Estimated by a model fitted to DFT

- wurtzite GaN (space group P63mc), Nb on Ga's site next to Zn on Ga's site: surrogate DFT-HSE06 binding energy (positive if they attract) (between neutral defects) 3.01 eV
- 4H-SiC, F–Al defect pair (F_C–Al_Si): ML-DFT-HSE06 binding energy (positive if they attract) (Fermi level at the valence band's top) 2.13 eV
- θ-Al2O3, Y–As defect pair (Y_Al–As_O): ML-predicted DFT-HSE06 binding energy (positive if they attract) (between neutral defects) 0.15 eV
- monoclinic HfO2 (space group P21/c), In on Hf's site next to interstitial Mn: estimated DFT-HSE06 binding energy (positive if they attract) (Fermi level at the conduction band's bottom) 0 eV
- baddeleyite (ZrO2), W–Al defect pair (W_Zr–Al_Zr): ML-estimated DFT-HSE06 binding energy (positive if they attract) (Al_Zr(-1) + W_Zr(0) → Al_Zr–W_Zr(-1)) 0.11 eV